Estimates for ideal, clean interfaces

{"formula": "MgBr₂ (0001) (P-3m1) on top of Ga₃PO₇ (11-20) (R3m)", "xc": "ML-estimated r2SCAN+rVV10", "work of separation [J/m²]": 0.26}
{"formula": "Mo₃Ga (100) (Pm-3n) on top of ScAl₃ (110) (Pm-3m)", "xc": "ML-estimated r2SCAN+rVV10", "work of separation [J/m²]": 3.5}
{"formula": "TiW (110) (Fd-3m) [bcc (110)] on top of CdZnTe₂ (100) (P-4m2) [zincblende (110)]", "xc": "ML-estimated r2SCAN+rVV10", "remark": "this method failed a lab check: work of separation", "work of separation [J/m²]": 2.07}
{"formula": "MoSi₂ (101) (I4/mmm) on top of YSi (010) (Cmcm)", "xc": "ML-estimated r2SCAN+rVV10", "work of separation [J/m²]": 2.82}
{"formula": "Hf₂Si (001) (I4/mcm) on top of W (100) (Im-3m)", "xc": "ML-estimated r2SCAN+rVV10", "work of separation [J/m²]": 6.04}
{"formula": "P63/mmc AuSn(10-10) on Fm-3m ThSe(100)", "xc": "ML-estimated r2SCAN+rVV10", "work of separation [J/m²]": 1.4}
{"formula": "Ru (10-11) (P6₃/mmc) on top of KBr (100) (Fm-3m)", "xc": "ML-estimated r2SCAN+rVV10", "remark": "this method failed a lab check: work of separation", "work of separation [J/m²]": 0.67}
{"formula": "Nb₂C (201) (Pnma) on top of NiSb₂ (010) (Pnnm)", "xc": "ML-estimated r2SCAN+rVV10", "work of separation [J/m²]": 2.53}
{"formula": "Mo₃Ge (100) (Pm-3n) on top of VNi₃ (001) (I4/mmm)", "xc": "ML-estimated r2SCAN+rVV10", "work of separation [J/m²]": 4.97}
{"formula": "ZrSiSe (001) (P4/nmm) on top of ZnAs₂ (100) (P2₁/c)", "xc": "ML-estimated r2SCAN+rVV10", "remark": "this method failed a lab check: work of separation", "work of separation [J/m²]": 0.3}
{"formula": "Nb₃Ge (100) (Pm-3n) on top of Co₂Si (100) (Pnma)", "xc": "ML-estimated r2SCAN+rVV10", "work of separation [J/m²]": 5.5}
{"formula": "R-3m NaRhO2(0001) on Pnma SnSe(100)", "xc": "ML-estimated r2SCAN+rVV10", "work of separation [J/m²]": 0.65}
{"formula": "Pb₂ZrTiO₆ (110) (I4mm) [perovskite (100)] on top of KTbS₂ (10-14) (R-3m)", "xc": "ML-estimated r2SCAN+rVV10", "work of separation [J/m²]": 1.41}
{"formula": "Os (0001) (P6₃/mmc) on top of SrMg₂As₂ (10-11) (P-3m1)", "xc": "ML-estimated r2SCAN+rVV10", "remark": "this method failed a lab check: work of separation", "work of separation [J/m²]": 1.48}
{"formula": "TiAl (110) (P4/mmm) on top of LaSn₃ (110) (Pm-3m)", "xc": "ML-estimated r2SCAN+rVV10", "work of separation [J/m²]": 1.9}
{"formula": "Ti₂AlC (0001) (P6₃/mmc) on top of ThSe (100) (Fm-3m)", "xc": "ML-estimated r2SCAN+rVV10", "work of separation [J/m²]": 2.32}
{"formula": "PdCoO₂ (01-12) (R-3m) on top of TiSi₂ (001) (Cmcm)", "xc": "ML-estimated r2SCAN+rVV10", "work of separation [J/m²]": 2.6}
{"formula": "Sn (100) on top of La-terminated X1 oxyorthosilicate-type La₂SiO₅ (010)", "xc": "ML-estimated r2SCAN+rVV10", "remark": "this method failed a lab check: a work of adhesion's change between two substrates", "work of separation [J/m²]": 0.71}
{"formula": "YSe (100) (Fm-3m) on top of SrS₂ (112) (I4/mcm)", "xc": "ML-estimated r2SCAN+rVV10", "remark": "this method failed a lab check: work of separation", "work of separation [J/m²]": 1.09}
{"formula": "Fe(110) on Nb2O5(110) (B-type pentoxide structure)", "xc": "ML-estimated r2SCAN+rVV10", "remark": "this method failed a lab check: a work of adhesion's change between two substrates", "work of separation [J/m²]": 1.6}
{"formula": "Pcca BiGaO3(001) on R-3m Bi2Te3(0001)", "xc": "ML-estimated r2SCAN+rVV10", "work of separation [J/m²]": 0.29}
{"formula": "Pt (111) on top of ZrO₂ (101) (tetragonal zirconia type)", "xc": "ML-estimated r2SCAN+rVV10", "remark": "this method failed a lab check: a work of adhesion's change between two substrates", "work of separation [J/m²]": 1.29}
{"formula": "NiSb₂ (010) (Pnnm) on top of Cr₃C (011) (Pnma)", "xc": "ML-estimated r2SCAN+rVV10", "work of separation [J/m²]": 3.07}
{"formula": "Pt3Sn(111) on SrMoO3(110) (cubic perovskite structure)", "xc": "ML-estimated r2SCAN+rVV10", "remark": "this method has passed no lab check, and failed one on pairs that react", "work of separation [J/m²]": 1.51}
{"formula": "Fm-3m Ir(100) on Pm-3m NbRh3(111)", "xc": "ML-estimated r2SCAN+rVV10", "work of separation [J/m²]": 5.59}
{"formula": "Ce (111) on top of B-terminated aluminium diboride-type VB₂ (0001)", "xc": "ML-estimated r2SCAN+rVV10", "remark": "this method has passed no lab check, and failed one on pairs that react", "work of separation [J/m²]": 4.48}
{"formula": "K (110) on top of rock salt-type CaO (001)", "xc": "ML-estimated r2SCAN+rVV10", "remark": "this method failed a lab check: a work of adhesion's change between two substrates", "work of separation [J/m²]": 0.26}
{"formula": "SrSb₂O₆ (10-12) (P-31m) on top of TlCl (100) (Pm-3m)", "xc": "ML-estimated r2SCAN+rVV10", "work of separation [J/m²]": 0.45}
{"formula": "AlTi₄N₃ (0001) (P6₃/mmc) on top of MgAl₂C₂ (0001) (P-3m1)", "xc": "ML-estimated r2SCAN+rVV10", "remark": "this method failed a lab check: work of separation", "work of separation [J/m²]": 3.01}
{"formula": "Co (100) (Fm-3m) on top of Zr₂InN (0001) (P6₃/mmc)", "xc": "ML-estimated r2SCAN+rVV10", "work of separation [J/m²]": 4.66}
{"formula": "P6/mmm La10Si8O3(10-10) on P42/mnm MoO2(100)", "xc": "ML-estimated r2SCAN+rVV10", "work of separation [J/m²]": 1.84}
{"formula": "Ru (0001) (P6₃/mmc) on top of SrCl₂ (111) (Fm-3m)", "xc": "ML-estimated r2SCAN+rVV10", "remark": "this method failed a lab check: work of separation", "work of separation [J/m²]": 0.62}